Approximate values from a learned model for real and hypothetical materials

We ran ML-r2SCAN on orthorhombic Sr$_{3}$H$_{5}$Cl (Cmcm, No. 63) and found that its average electron effective mass is 0.76 m_0.
When monoclinic CsLaSnSe$_{3}$ (P2$_{1}$/m, No. 11) is calculated with ML-r2SCAN+rVV10, the average electron effective mass is 0.49 m_0.
When Mg2HfO4 (P4122) is calculated with ML-r2SCAN+rVV10, the average electron effective mass is 0.56 m_0.
We ran ML-r2SCAN on cubic Cs$_{2}$Mg$_{2}$Mo$_{3}$O$_{12}$ (P2$_{1}$3, No. 198) and found that its average electron effective mass is 16.8 m_0.
We ran ML-r2SCAN+U on Mn4(As4O13)(AsO4)(As2O7) (P-1) and found that its average electron effective mass is 6.6 m_0.
We ran ML-r2SCAN on cubic Na$_{3}$Al$_{3}$Te$_{2}$O$_{12}$ (Ia$\bar{3}$d, No. 230) and found that its average electron effective mass is 0.46 m_0.
When triclinic Sr$_{3}$Cr$_{2}$SnMoO$_{11}$ (P1, No. 1) is calculated with ML-r2SCAN+U, the average electron effective mass is 2.24 m_0.
When triclinic C$_{12}$H$_{19}$BiCl$_{2}$N$_{2}$ (P$\bar{1}$, No. 2) is calculated with ML-r2SCAN+rVV10, the average electron effective mass is 4.8 m_0.
When AgCrP2S6 (P21/c) is calculated with ML-r2SCAN+rVV10, the average electron effective mass is 6.6 m_0.
When tetragonal LiCeAsO (P4/nmm, No. 129) is calculated with ML-r2SCAN, the average electron effective mass is 13.0 m_0.
When monoclinic RaIn$_{2}$F$_{8}$ (C2/m, No. 12) is calculated with ML-r2SCAN, the average electron effective mass is 0.48 m_0.
When rhombohedral Ba$_{6}$WO$_{6}$F$_{6}$ (R$\bar{3}$, No. 148) is calculated with ML-r2SCAN+rVV10, the average electron effective mass is 5.2 m_0.
We ran ML-r2SCAN+rVV10, without spin-orbit coupling, over all directions on Ba4PbSe5 (I4) and found that its average electron effective mass is 0.44 m_0.
When monoclinic Si$_{14}$H$_{8}$Fe$_{2}$N$_{6}$O (C2/c, No. 15) is calculated with ML-r2SCAN+rVV10, the average electron effective mass is 3.2 m_0.
We ran ML-r2SCAN on Mg2InPN4 (Pmn21) and found that its average electron effective mass is 0.31 m_0.
We ran ML-r2SCAN on monoclinic CsBiGeO$_{4}$ (P2$_{1}$/m, No. 11) and found that its average electron effective mass is 1.14 m_0.
We ran ML-r2SCAN on triclinic VGeSi$_{30}$ (P1, No. 1) and found that its average electron effective mass is 0.77 m_0.
We ran ML-r2SCAN+rVV10 on orthorhombic La$_{3}$YSe$_{6}$ (Pnnm, No. 58) and found that its average electron effective mass is 0.51 m_0.
We ran ML-r2SCAN+rVV10 on cubic Cs$_{2}$TlInBr$_{6}$ (Fm$\bar{3}$m, No. 225) and found that its average electron effective mass is 0.33 m_0.
We ran ML-r2SCAN on monoclinic KHfVO$_{5}$ (C2/c, No. 15) and found that its average electron effective mass is 1.62 m_0.
When Be3SiPS2Cl3 (Fmm2) is calculated with ML-r2SCAN+rVV10, the average electron effective mass is 0.65 m_0.
When orthorhombic K$_{7}$Ba$_{8}$Sc$_{7}$SbTe$_{24}$ (Cmcm, No. 63) is calculated with ML-r2SCAN+rVV10, the average electron effective mass is 2.43 m_0.
When triclinic Ag$_{2}$PbPuF$_{8}$ (P$\bar{1}$, No. 2) is calculated with ML-r2SCAN+rVV10, the average electron effective mass is 33 m_0.
When SrSbCuTeS2 (Cmcm) is calculated with ML-r2SCAN+rVV10, the average electron effective mass is 0.35 m_0.
When AcTc2O8Br (R-3) is calculated with ML-r2SCAN, the average electron effective mass is 3.6 m_0.
We ran ML-r2SCAN on rhombohedral KIO$_{3}$ (R3m, No. 160) and found that its average electron effective mass is 0.56 m_0.
We ran ML-r2SCAN on orthorhombic Cu$_{3}$Mo$_{2}$O$_{9}$ (Pnma, No. 62) and found that its average electron effective mass is 18.8 m_0.
When trigonal CsK$_{5}$F$_{6}$ (P$\bar{3}$m1, No. 164) is calculated with ML-r2SCAN, the average electron effective mass is 0.53 m_0.
We ran ML-r2SCAN+rVV10 on cubic Cs$_{2}$CuBiCl$_{6}$ (Fm$\bar{3}$m, No. 225) and found that its average electron effective mass is 0.38 m_0.
We ran ML-r2SCAN on rhombohedral LaB$_{6}$O$_{9}$(OH)$_{3}$ (R3c, No. 161) and found that its average electron effective mass is 8.6 m_0.
We ran ML-r2SCAN on Ca6SrZr(BO3)6 (R3m) and found that its average electron effective mass is 3.6 m_0.
When triclinic C$_{3}$H$_{10}$Cl$_{5}$Hg$_{2}$N (P$\bar{1}$, No. 2) is calculated with ML-r2SCAN+rVV10, the average electron effective mass is 0.94 m_0.